Calculated results with some random noise added

According to approximate r2SCAN, Pt migration by the interstitial mechanism in Cu2O in Pn-3m (cuprite, charge 0) (remark: The lowest form's or the saddle's largest moves, in the smaller cell and then in HSE06, add up to over 0.8 Å, so HSE06's value is less sure) has a migration energy (in all three dimensions) of 1.08 eV.
According to approximate r2SCAN, N migration by the vacancy mechanism in SiC in P63mc (4H, on C's site, paired with a vacancy of C, charge -1) has a migration barrier (within the (0 0 1) plane) of 4.53 eV.
According to approximate HSE06, the Lu_Hf-Lu_Hf pair in monoclinic HfO2 has a binding energy for E_F pinned at mid-gap of 0.02 eV.
According to approximate HSE06, the Sn_In substitutional defect next to a single Zn atom replacing Ga in CuAu-I ordered InGaAs2 in P-4m2 (an ordered alloy) has a neutral-state association energy of 1.22 eV.
According to approximate HSE06, C on S's site next to O on S's site in 2H-MoS2 in P63/mmc (remark: C_S–O_S(0) has its parts in two layers) has a pair binding energy at total charge 0 of -0.25 eV.
According to approximate r2SCAN, the 0 state of mobile interstitial Pt in SnO (tetragonal) has a migration barrier (within the (0 0 1) plane) of 0.2 eV.
At the approximate HSE06 level, Ga replacing a Sn atom next to a Ga atom occupying a Sn site in rutile SnO2 in P42/mnm shows a stabilization energy of the pair in Ga_Sn(-1) + Ga_Sn(-1) → Ga_Sn–Ga_Sn(-2) of -0.23 eV.
According to approximate HSE06, an oxygen atom at an interstitial site beside interstitial hydrogen in diamond cubic Si in Fd-3m has a binding energy (positive if they attract) (between neutral defects) of 0.14 eV.
At the approximate HSE06 level, the Zr_Si-O_i pair in α-quartz SiO2 shows a -1/-2 level, VBM-referenced of 4.23 eV.
According to approximate HSE06, a complex of B in place of one C atom and Be in place of one C atom in cubic diamond (C) has a binding energy (positive if they attract) (B_C(-1) + Be_C(+1) → B_C–Be_C(0)) of 2.5 eV.
According to approximate HSE06, the F_O-Mo_In complex in cubic In2O3 has a pair binding energy (F_O(+1) + Mo_In(+3) → F_O–Mo_In(+4)) of -0.98 eV.
At the approximate HSE06 level, the first-neighbour pair formed by S substituting for N and one Ca atom in place of a host Al atom in wurtzite AlN shows a fixed-charge binding energy (q = +1) of 0.11 eV.
According to approximate HSE06, the nearest-neighbour pair of a single Si atom replacing B and Si occupying one B site in h-BN in P63/mmc has a transition level above valence band (+2/+1) of 2.91 eV.
According to approximate r2SCAN, Ca migration by the interstitial mechanism in GaN in P63mc (wurtzite, charge +2) has a migration barrier (within the (0 0 1) plane) of 1.76 eV.
According to approximate HSE06, the V_La defect with a single Hf atom replacing La as its nearest neighbour in hexagonal La2O3 has a (0/-2) level measured from the valence band maximum of 1.25 eV.
At the approximate HSE06 level, a complex of a N_S substitution and Ta in place of one W atom in 2H-WS2 in P63/mmc shows a binding energy for E_F pinned at the conduction band's bottom of -0.74 eV.
According to approximate HSE06, the first-neighbour pair formed by F substituting for O and the O monovacancy in wurtzite BeO (remark: F_O–v_O(-2) has rearranged away from the named sites) has a location of ε(-1/-2) above the valence band edge of 8.37 eV.
At the approximate DFT-r2SCAN level, interstitial vanadium diffusion in GeO2 in P4_2/mnm, No. 136 (rutile, triply positive, unpaired electrons: 2) shows a migration barrier Em in the [0 0 1] direction of 1.07 eV.
According to approximate HSE06, C occupying one P site paired with substitutional Zn on the In site at nearest-neighbour distance in zinc-blende InP in F-43m has a transition level for -1/-2 relative to the VBM of 0.24 eV.
At the approximate HSE06 level, the Ca_La-N_O pair in rhombohedral LaAlO3 in R-3c shows an energy lowering upon pairing, Ca_La(-1) + N_O(-1) → Ca_La–N_O(-2) of -0.27 eV.
At the approximate HSE06 level, Hf on Si's site next to a vacancy of Si in β-Si3N4 in P63/m (remark: Hf_Si–v_Si(0) can rearrange into a lower defect; the host may rearrange around Hf_Si–v_Si(0); Hf_Si–v_Si can rearrange into a lower defect; v_Si can rearrange into a lower defect) shows a binding energy, neutral complex from neutral partners of 1.36 eV.
According to approximate r²SCAN, vanadium interstitial migration in zinc oxide (charge state +2, unpaired electrons: 3) (remark: In r2SCAN a form with the displaced host atom further from the guest, or the host further rearranged, lies up to 0.2 eV below the lowest compact form; At the lowest form or the saddle a carrier is only weakly bound, and spreads over much of the supercell) has an energy barrier for migration within the (0 0 1) plane of 0.78 eV.
According to approximate HSE06, substitutional Nb on the Zr sublattice in monoclinic ZrO2 in P21/c has a transition level for +1/0 relative to the VBM of 3.98 eV.
According to approximate HSE06, a single O atom replacing F as a nearest neighbour of La at a site normally held by Ca in fluorite CaF2 (remark: the host may rearrange around La_Ca–O_F(+2); the host may rearrange around O_F(+1)) has a binding energy (positive if they attract) (La_Ca(+1) + O_F(+1) → La_Ca–O_F(+2)) of -0.57 eV.